Surrogate-model predictions

* hexagonal Mo2GaC(0001) deposited on rhombohedral RbSmSe2(0001): estimated r2SCAN+rVV10 (remark: this method failed a lab check: work of separation) ideal work of separation 0.5 J m⁻²
* hexagonal Pd2Si(10-10) deposited on tetragonal TaTe4(100): estimated r2SCAN+rVV10 ideal work of separation 1.26 J m⁻²